Compound, Theory, Remark, n-SBH [eV]
α-In2Se3 monolayer (octahedral In down) in contact with VS2, ML-r2SCAN+rVV10 with HSE06 band edges, this method failed a lab check, 0.2
PbI2 monolayer in contact with TaN(100), ML-r2SCAN+rVV10 with HSE06 band edges, this method failed a lab check, 0.5
TiS3 monolayer in contact with PtTe, ML-r2SCAN+rVV10 with HSE06 band edges, this method failed a lab check, 0.4
BiOBr monolayer in contact with PtTe2, ML-r2SCAN+rVV10 with HSE06 band edges, this method failed a lab check, -0.3
monolayer ZrS3 on Pb(110), ML-r2SCAN+rVV10 with HSE06 band edges, this method failed a lab check, 0.1
monolayer α-In2Se3 (tetrahedral In down) on Os(10-10), ML-r2SCAN+rVV10 with HSE06 band edges, this method failed a lab check, 0.2
GaS monolayer in contact with Os(10-10), ML-r2SCAN+rVV10 with HSE06 band edges, this method failed a lab check, 0.9
BiOBr monolayer in contact with Au(110), ML-r2SCAN+rVV10 with HSE06 band edges, this method failed a lab check, -0.3
SnS monolayer in contact with ZrSiSe, ML-r2SCAN+rVV10 with HSE06 band edges, this method failed a lab check, 1.7
monolayer PtS2 on Mo(100), ML-r2SCAN+rVV10 with HSE06 band edges, this method failed a lab check, 1.7
Sb2Te3 monolayer in contact with Mo(110), ML-r2SCAN+rVV10 with HSE06 band edges, this method failed a lab check, -0.3
monolayer SnS on NbS2, ML-r2SCAN+rVV10 with HSE06 band edges, this method failed a lab check, 1.9
PbI2 monolayer in contact with Pb(111), ML-r2SCAN+rVV10 with HSE06 band edges, this method failed a lab check, -0.3
GeS monolayer in contact with Ru(0001), ML-r2SCAN+rVV10 with HSE06 band edges, this method failed a lab check, 0.9
PdSe2 monolayer in contact with RuAl(110), ML-r2SCAN+rVV10 with HSE06 band edges, this method failed a lab check, 1.0
monolayer WS2 on IrO2(110), ML-r2SCAN+rVV10 with HSE06 band edges, this method failed a lab check, 1.6
GeS monolayer in contact with Ag(110), ML-r2SCAN+rVV10 with HSE06 band edges, this method failed a lab check, 0.8
GaSe monolayer in contact with NbS2, ML-r2SCAN+rVV10 with HSE06 band edges, this method failed a lab check, 2.5
monolayer InSe on TaSe2, ML-r2SCAN+rVV10 with HSE06 band edges, this method failed a lab check, 1.4
WSSe monolayer (Se side down) in contact with Cu(110), ML-r2SCAN+rVV10 with HSE06 band edges, this method failed a lab check, 0.8
WSSe monolayer (S side down) in contact with Ti2CCl2, ML-r2SCAN+rVV10 with HSE06 band edges, this method failed a lab check, 0.7
MoSi2N4 monolayer in contact with Os(0001), ML-r2SCAN+rVV10 with HSE06 band edges, this method failed a lab check, 1.0
monolayer ZrS3 on Cu(100), ML-r2SCAN+rVV10 with HSE06 band edges, this method failed a lab check, 0.2
monolayer MoS2 on NbSe2, ML-r2SCAN+rVV10 with HSE06 band edges, this method failed a lab check, 1.4
monolayer TiS3 on Co(0001), ML-r2SCAN+rVV10 with HSE06 band edges, this method failed a lab check, 0.1
Sb2Te3 monolayer in contact with ZrSiTe, ML-r2SCAN+rVV10 with HSE06 band edges, this method failed a lab check, 0.4
monolayer HfS2 on Ti2CCl2, ML-r2SCAN+rVV10 with HSE06 band edges, this method failed a lab check, 0.2
TiS3 monolayer in contact with Pb(111), ML-r2SCAN+rVV10 with HSE06 band edges, this method failed a lab check, 0.2
monolayer phosphorene on TiN(100), ML-r2SCAN+rVV10 with HSE06 band edges, this method failed a lab check, 0.1
WSSe monolayer (S side down) in contact with Mg(0001), ML-r2SCAN+rVV10 with HSE06 band edges, this method failed a lab check, 0.3
phosphorene monolayer in contact with Ir(110), ML-r2SCAN+rVV10 with HSE06 band edges, this method failed a lab check, 0.5
monolayer WS2 on Ru(10-11), ML-r2SCAN+rVV10 with HSE06 band edges, this method failed a lab check, 0.9